Estimated by a model fitted to DFT

formula; theory; remark; interface separation energy [J m-2]
PdGe(101)/Co2B(110); ML-predicted r2SCAN+rVV10; -; 4.2
Fm-3m Au(110) on C2/m Ga2O3(100); ML-predicted r2SCAN+rVV10; this method failed a lab check: work of separation; 0.8